# Approximate values from a learned model for materials that may not exist

MgAs2O5 (P-1), As migration by the vacancy mechanism, charge: 3, path: the easiest by ML-r²SCAN on a learned potential's paths -> diffusion barrier 1.45 eV
Co₇MnSi₁₆ (Fm3̄m), interstitial silicon (Siᵢ) diffusion, path: the easiest by ML-r²SCAN on a learned potential's paths -> diffusion barrier 1.98 eV